Read every value below as a machine-learned estimate of what the stated method would give, not as a calculation or measurement. Some random noise has been added.

The ML-predicted r2SCAN+rVV10 prediction for the work of adhesion (energy per area to part the interface into relaxed surfaces, leaving the impurity where the energy is lower) of the Cu(111)/baddeleyite-type HfO2(-111) junction incorporating 1/2 ML of O (remark: this method failed a lab check: a work of adhesion's change between two substrates) is 0.6 J/m2.
For Ir(111) bonded to ZnAl2O4(001) (spinel structure) with F impurities at 3.1e14 cm⁻² in between (remark: this method failed a lab check: a work of adhesion's change between two substrates), the ML-predicted r2SCAN+rVV10 relaxed work of separation (cost per unit area of detaching the film, with the impurity on the more favourable face) is about 0.8 J/m².
We report the ML-predicted r2SCAN relaxed work of adhesion for C40-type TaSi2(10-11) covered first with Mg at a dose of 1.3e15 cm^-2 and then with Tl(0001) (remark: not checked against measurements) as 1.1 J/m2.
The table lists the ML-predicted r2SCAN relaxed adhesion energy (work per area to split the interface, minimized over which surface keeps the impurity) for an interface holding 1.2e15 S atoms per square centimetre between V(110) and fluorite-type PbF2(111) (remark: not checked against measurements) as 0.0 J/m2.
The short answer is that the ML-predicted r2SCAN relaxed separation work for an interface holding H impurities at 2.8e14 cm⁻² between W(110) and fluorite-type ThO2(111) (remark: not checked against measurements) is about 1.2 J/m2.
In the case of the Cu(111)/RuO2(110) (rutile structure) junction incorporating Cl at an areal density of 11.5 nm^-2 (remark: not checked against measurements), the relaxed work of adhesion from ML-predicted r2SCAN is 0.4 J/m2.
Result for a film of Sn(100) on Li2O(111) (antifluorite structure) with a sheet density of 5.1e14 B atoms per cm² at the interface (remark: this method failed a lab check: a work of adhesion's change between two substrates), ML-predicted r2SCAN+rVV10 level, relaxed work of adhesion: about 0.7 J/m².
Our ML-predicted r2SCAN+rVV10 estimate of the relaxed work of adhesion for Pd2Si(10-11) (Fe2P structure) coated with Sn(100), with O impurities at 9.4e14 cm⁻² at the boundary (remark: this method has passed no lab check, and failed one on pairs that react) is about 1.7 J/m².
In the ML-predicted r2SCAN+rVV10 description of the Au(111)/BaO(001) (rock salt structure) junction incorporating 4.7 atoms/nm² of C (remark: this method failed a lab check: a work of adhesion's change between two substrates), the interfacial work of separation (both surfaces relaxed, impurity retained by the one that binds it more strongly) is about 0.8 J/m2.
The predicted interfacial work of separation (both surfaces relaxed, impurity retained by the one that binds it more strongly) for the Os(0001)-on-NiGe(111) (MnP structure) interface carrying 2.5e14 atoms/cm² of O (remark: not checked against measurements), using ML-predicted r2SCAN, is about 2.2 J/m².
The ML-predicted r2SCAN number for the relaxed work of adhesion of the Ru(0001)/anti-CdI2-type Ta2C(01-12) stack with a sheet density of 9.9e14 Zr atoms per cm² between the layers (remark: not checked against measurements) is 3.7 J/m².
